## As26Sb19Te55 glass
ML-r2SCAN+rVV10 results
remark: a learned potential made the glass
formation energy relative to the pure elements: 0.07 eV per atom

## Fe40Co21B28Mo11 glass
ML-DFT (r2SCAN) results
remark: a learned potential made the glass
formation energy relative to the pure elements: 0.01 eV per atom

## amorphous In57Hf31W12 oxide
ML-r2SCAN+rVV10 results
remark: a learned potential made the glass
formation energy relative to the pure elements: -2.49 eV per atom

## Ge40In20Te40 glass
ML-r2SCAN+rVV10 results
remark: a learned potential made the glass
formation energy relative to the pure elements: -0.03 eV per atom